Machine-learning estimates, not calculations

polar orthorhombic HfO2, nearest-neighbour pair of the Cr_i defect and a single F interstitial | ML-predicted HSE06 (remark: shallow levels aren't counted) | transition level above valence band (0/-1): 4 eV
SiC [F-43m], N migration by the vacancy mechanism, 3C, on C's site, paired with a vacancy of C, charge 0 | ML-estimated r2SCAN | migration energy: 3.81 eV
GaAs [F-43m], interstitial Fe atoms carrying total charge 0, zinc-blende | ML-HSE06 | hopping barrier for long-range diffusion: 0.48 eV
wurtzite AlN, one Na atom in an interstitial position next to one C atom in an interstitial position | ML-HSE06 | binding energy (positive if they attract) (C_i(0) + Na_i(+1) → C_i–Na_i(+1)): 0.61 eV
monoclinic ZrO2, B on Zr's site next to Cl on O's site | ML-predicted HSE06 (remark: shallow levels aren't counted) | ε(-1/-2) measured down from the conduction band edge: 0.17 eV
germanium, Cu_i-H_i pair | ML-predicted HSE06 | energy lowering upon pairing, Cu_i(+1) + H_i(-1) → Cu_i–H_i(0): 1 eV
wurtzite BeO [P63mc], La_Be-Si_Be pair | ML-estimated HSE06 | complex binding energy for total charge +1: 0.59 eV
bulk hexagonal BN, C on N's site next to P on B's site | ML-predicted HSE06 | stabilization energy of the pair in C_N(-1) + P_B(0) → C_N–P_B(-1): 1.07 eV
alpha-GaN, nearest-neighbor pair of a nitrogen vacancy and a F_N substitution | ML-HSE06 | binding energy for F_N(+2) + v_N(+1) → F_N–v_N(+3): -0.69 eV
La2O3, Br interstitial with charge -1, hexagonal | ML-predicted HSE06 | activation energy for migration: 0.92 eV
MoS2, interstitial Ru atoms in charge state 0, bulk 2H | ML-predicted r2SCAN | hopping barrier for long-range diffusion: 1.34 eV
alpha-quartz SiO2, Al at a Si site paired with a Sc atom occupying a Si site | ML-HSE06 | binding energy (positive if they attract) (between neutral defects): 0.74 eV
alpha-Al2O3 [R-3c], Ge_Al-N_i pair | ML-predicted HSE06 (remark: shallow levels aren't counted) | thermodynamic 0/-2 level above the valence band: 5.92 eV
β-Si3N4, Ca on Si's site next to Li on Si's site | surrogate HSE06 (remark: shallow levels aren't counted) | transition level above valence band (-2/-3): 2.77 eV
Si-I, Zn at a site normally held by Si in the first coordination shell of a single N interstitial | surrogate HSE06 | binding energy with pair and constituents neutral: 1.73 eV
α-SnO [P4/nmm], Fe substituting for Sn and the Y_Sn substitutional defect on neighbouring sites | estimated HSE06 | binding energy (positive if they attract) (between neutral defects): 0.2 eV